Estimates for ideal, clean interfaces

Formula	Theory	Remark	W_sep [J/m^2]
B2 PrMg(100) on half-Heusler YPtSb(110)	ML-estimated r2SCAN+rVV10	this method failed a lab check: work of separation	2.07
fcc Pd(100) on cubic RbH(110)	ML-estimated r2SCAN+rVV10	this method failed a lab check: work of separation	1.65
α-Ti3SiC2(0001) on cubic AuZn(110)	ML-estimated r2SCAN+rVV10	-	3.86
OsO2(101)–AgMg(110) interface	ML-estimated r2SCAN+rVV10	this method has passed no lab check, and failed one on pairs that react	2.16
hexagonal Mg(0001) on orthorhombic BaCu2Se2(101)	ML-estimated r2SCAN+rVV10	this method failed a lab check: work of separation	1.1
hexagonal MoTe2(0001) on rhombohedral NaYS2(0001)	ML-estimated r2SCAN+rVV10	-	0.27
cubic V3Si(110) on orthorhombic BiInO3(100)	ML-estimated r2SCAN+rVV10	this method failed a lab check: work of separation	3.42
R-3m PtCoO2(0001) on Pmc21 InGaN2(100) [wurtzite (11-20)]	ML-estimated r2SCAN+rVV10	this method failed a lab check: work of separation	3.56
Rh(001) on PdSi(111) (MnP structure)	ML-estimated r2SCAN+rVV10	this method has passed no lab check, and failed one on pairs that react	4.41
Pm-3m HoRh(111) on I4/mcm CuAl2(110)	ML-estimated r2SCAN+rVV10	-	3.87
Fm-3m LuS(100) on Fm-3m HfB12(100)	ML-estimated r2SCAN+rVV10	-	2.88
P4/mbm Hf3Si2(111) on Im-3m Mo(110)	ML-estimated r2SCAN+rVV10	-	4.45